Estimated by a model fitted to DFT

Calculations on Nb on Al's site next to Sn on Al's site in α-Al2O3 with ML-HSE06 yield a stabilization energy of the pair in Nb_Al(+1) + Sn_Al(+1) → Nb_Al–Sn_Al(+2) of -0.33 eV.
With ML-HSE06, we obtain for a single As atom replacing Zr in the first coordination shell of In on the Zr sublattice in m-ZrO2 a binding energy (positive if they attract) (between neutral defects) of 3.25 eV.
Calculations on interstitial Cl immediately neighbouring the As-on-Si substitution in 4H-SiC with estimated HSE06 yield a binding energy associated with As_Si(+1) + Cl_i(-1) → As_Si–Cl_i(0) of 0.53 eV.
With estimated HSE06, we obtain for interstitial Li next to interstitial Na in diamond cubic Si [Fd-3m] a pair binding energy (Li_i(+1) + Na_i(+1) + 2 e⁻ → Li_i–Na_i(0)) of 0 eV.
Calculations on the first-neighbour pair formed by Nb substituting for Hf and one Cr atom in an interstitial position in monoclinic HfO2 [P21/c] with surrogate HSE06 yield a binding energy for Nb_Hf(-1) + Cr_i(-2) → Nb_Hf–Cr_i(-3) of 0.14 eV.
With ML-predicted HSE06, we obtain for a complex of F substituting for O and P substituting for O in alpha-quartz SiO2 a reaction energy gain for F_O(+1) + P_O(0) → F_O–P_O(+1) of 0.97 eV.